{"formula": "NaTaO3/BaSn0.5Ti0.5O3 on LaYO3(001)", "xc": "an ML model of a dielectric-dependent hybrid + spin-orbit coupling", "remark": "this method failed a lab check", "conduction band offset of BaSn₀.₅Ti₀.₅O₃ with respect to NaTaO₃ [eV]": 0.51}
{"formula": "YAlₓIn₁₋ₓO₃ (x = 0.25)/SrHfₓTi₁₋ₓO₃ (x = 0.5) heterojunction, pseudomorphic on Sr₀.₅Pb₀.₅ZrO₃(001)", "xc": "an ML model of a dielectric-dependent hybrid + spin-orbit coupling", "remark": "this method failed a lab check", "conduction band offset of SrHf₀.₅Ti₀.₅O₃ with respect to YAl₀.₂₅In₀.₇₅O₃ [eV]": -0.66}
{"formula": "LaAl0.25Lu0.75O3/PbTi0.5Ge0.5O3 on KTa0.25Nb0.75O3(001)", "xc": "an ML model of a dielectric-dependent hybrid + spin-orbit coupling", "remark": "this method failed a lab check", "conduction band offset of PbTi₀.₅Ge₀.₅O₃ with respect to LaAl₀.₂₅Lu₀.₇₅O₃ [eV]": -2.79}
{"formula": "β-AlGaO₃/β-AlInₓGa₁₋ₓO₃ (x = 0.25) heterojunction, pseudomorphic on β-Al₀.₇₅In₀.₂₅GaO₃(001)", "xc": "an ML model of a dielectric-dependent hybrid + spin-orbit coupling", "remark": "this method failed a lab check", "conduction band offset of β-AlIn₀.₂₅Ga₀.₇₅O₃ with respect to β-AlGaO₃ [eV]": -0.36}
{"formula": "NaSbO₃/SrₓPb₁₋ₓHfO₃ (x = 0.5) heterojunction, pseudomorphic on PrScO₃(001)", "xc": "an ML model of a dielectric-dependent hybrid + spin-orbit coupling", "remark": "this method failed a lab check", "conduction band offset of Sr₀.₅Pb₀.₅HfO₃ with respect to NaSbO₃ [eV]": 2.74}
{"formula": "SrTiO₃/YInO₃ heterojunction, pseudomorphic on KNbO₃(001)", "xc": "an ML model of a dielectric-dependent hybrid + spin-orbit coupling", "remark": "this method failed a lab check", "conduction band offset of YInO₃ with respect to SrTiO₃ [eV]": 1.28}
{"formula": "La₀.₅Bi₀.₅Al₀.₇₅Sc₀.₂₅O₃/Ba₀.₅Sr₀.₅Zr₀.₇₅Hf₀.₂₅O₃ heterojunction, pseudomorphic on Ba₀.₅Sr₀.₅Zr₀.₇₅Hf₀.₂₅O₃(001)", "xc": "an ML model of a dielectric-dependent hybrid + spin-orbit coupling", "remark": "this method failed a lab check", "conduction band offset of Ba₀.₅Sr₀.₅Zr₀.₇₅Hf₀.₂₅O₃ with respect to La₀.₅Bi₀.₅Al₀.₇₅Sc₀.₂₅O₃ [eV]": 1.03}
{"formula": "NaTaₓNb₁₋ₓO₃ (x = 0.25)/PbTiO₃ heterojunction, pseudomorphic on YInO₃(001)", "xc": "an ML model of a dielectric-dependent hybrid + spin-orbit coupling", "remark": "this method failed a lab check", "conduction band offset of PbTiO₃ with respect to NaTa₀.₂₅Nb₀.₇₅O₃ [eV]": 0.11}
{"formula": "SrₓPb₁₋ₓSnO₃ (x = 0.5)/YₓBi₁₋ₓScO₃ (x = 0.5) heterojunction, pseudomorphic on LaIn₀.₅Lu₀.₅O₃(001)", "xc": "an ML model of a dielectric-dependent hybrid + spin-orbit coupling", "remark": "this method failed a lab check", "conduction band offset of Y₀.₅Bi₀.₅ScO₃ with respect to Sr₀.₅Pb₀.₅SnO₃ [eV]": 1.28}
{"formula": "K0.5Na0.5NbO3/AgTaO3 on LaGa0.25Sc0.75O3(001)", "xc": "an ML model of a dielectric-dependent hybrid + spin-orbit coupling", "remark": "this method failed a lab check", "conduction band offset of AgTaO₃ with respect to K₀.₅Na₀.₅NbO₃ [eV]": 0.72}
{"formula": "SrZrO₃/BaₓSr₁₋ₓZrO₃ (x = 0.5) heterojunction, pseudomorphic on KTaO₃(001)", "xc": "an ML model of a dielectric-dependent hybrid + spin-orbit coupling", "remark": "this method failed a lab check", "conduction band offset of Ba₀.₅Sr₀.₅ZrO₃ with respect to SrZrO₃ [eV]": -0.31}
{"formula": "β-Al0.25In0.25Ga1.5O3/β-Al1.5In0.25Ga0.25O3 on β-Al0.75In0.25GaO3(001)", "xc": "an ML model of a dielectric-dependent hybrid + spin-orbit coupling", "remark": "this method failed a lab check", "conduction band offset of β-Al₁.₅In₀.₂₅Ga₀.₂₅O₃ with respect to β-Al₀.₂₅In₀.₂₅Ga₁.₅O₃ [eV]": 0.85}